Rough figures, taken from calculations and perturbed at random.

The value we adopt for the approximate HSE06 migration energy barrier Em parallel to the (0 0 1) plane of As migration by the interstitial mechanism in SiC (P63mc, 4H, charge +1, unpaired electrons: 2) (remark: If the spin changes on the way, to 0 unpaired electrons, the barrier in HSE06 could be as low as 3.06 eV) is about 3.1 eV.
Here the migration barrier in all three dimensions for In migration by the interstitial mechanism in Si (Fd-3m, diamond-cubic, charge +1) is given by approximate r2SCAN as about 1.29 eV.
For Inᵢ diffusion in lanthanum oxide (P3̄m1, hexagonal, 3+ charge state) (remark: The lowest form's or the saddle's largest moves, in the smaller cell and then in HSE06, add up to over 0.8 Å, so HSE06's value is less sure), we find the approximate HSE06 migration energy barrier Em parallel to the (0 0 1) plane to be 0.81 eV.
If you need the migration barrier in all three dimensions for Agᵢ diffusion in zirconia (P2₁/c, monoclinic, 1+ charge state), approximate HSE06 gives about 2.1 eV.
Note that the approximate HSE06 migration energy barrier Em parallel to the (0 0 1) plane for K migration by the interstitial mechanism in ZnO (P63mc, wurtzite, charge +1) is about 0.30 eV.
Within approximate r2SCAN, the migration energy barrier Em parallel to the (0 0 1) plane for vacancy-assisted diffusion of substitutional N on Se sites in tungsten diselenide (P6₃/mmc, bulk 2H, 1+ charge state) comes to about 2.95 eV.
If approximate r2SCAN is used for Bᵢ diffusion in yttrium fluoride (Pnma, orthorhombic, 3+ charge state), the resulting migration barrier height along [0 1 0] is 1.0 eV.
Approximate r2SCAN predicts the migration barrier height along [0 1 0] for Laᵢ diffusion in IGZO (P2/m, ordered crystalline, 3+ charge state) (remark: In r2SCAN another form that isn't compact lies up to 0.5 eV below the one that the barrier counts from) to be 1.6 eV.
Question: For Cᵢ diffusion in hafnium silicate (I4₁/amd, zircon-type, 2- charge state), what is the migration barrier height along [1 0 0] in approximate HSE06? Answer: 1.16 eV.
Result for vacancy-assisted diffusion of substitutional C on O sites in hafnium silicate (I4₁/amd, zircon-type, 2- charge state) (remark: At the highest saddle the closed shell isn't the lowest electronic state), approximate r2SCAN level, migration barrier height along [0 1 0]: 3.54 eV.
Estimated migration energy barrier Em parallel to the (0 0 1) plane for Cᵢ diffusion in tungsten diselenide (P6₃/mmc, bulk 2H, neutral charge state) (approximate HSE06): 2.22 eV.
The short answer is that the approximate HSE06 migration barrier in all three dimensions for Snᵢ diffusion in indium phosphide (2+ charge state) is about 1.2 eV.
Method: approximate r2SCAN; property: migration barrier height along [1 0 0]; structure: Coᵢ diffusion in HZO (Pc, ordered ferroelectric, 3+ charge state) (remark: At the highest saddle the closed shell isn't the lowest electronic state; If the spin changes on the way, to 2 unpaired electrons, the barrier in r2SCAN in the smaller cell could be as low as 3.18 eV; If the spin changes on the way, to 4 unpaired electrons, the barrier in r2SCAN could be as low as 2.86 eV; If the spin changes on the way, to 4 unpaired electrons, the barrier in HSE06 could be as low as 2.88 eV); value: 3.54 eV.
For the migration energy barrier Em parallel to the (0 0 1) plane for Mnᵢ diffusion in tungsten disulfide (P6₃/mmc, bulk 2H, 2+ charge state, unpaired electrons: 5), the approximate HSE06 value is about 1.2 eV.
The approximate HSE06 value of the migration barrier in all three dimensions for vacancy-assisted diffusion of substitutional Sb on C sites in carbon (Fd3̄m, diamond-cubic, 1- charge state) (remark: r2SCAN's barrier changed by -0.91 eV from the smaller supercell to the larger, so it may not be converged in the cell's size) is about 10.7 eV.
